ML estimates for materials that may not exist (not calculations)

| Compound | Symmetry | Theory | n at 589 nm |
|---|---|---|---|
| CuLi2BP4 | I-4 | ML-r2SCAN shifted to the HSE06 gap | 3.88 |